Surrogate-model predictions

Co2FeAl(111) grown on SnS2(0001) / ML-estimated r2SCAN+rVV10 (remark: this method failed a lab check: work of separation) / work of separation: 2.6 J m⁻²
P63mc GaN(11-20) on Pm-3m CsPbCl3(110) / ML-estimated r2SCAN+rVV10 / work of separation: 0.59 J m⁻²
Sr(10-10) grown on Er(10-10) / ML-estimated r2SCAN+rVV10 / work of separation: 1.32 J m⁻²
Pd(001) on MgF2(101) (rutile structure) / ML-estimated r2SCAN+rVV10 (remark: this method failed a lab check: a work of adhesion's change between two substrates) / work of separation: 0.61 J m⁻²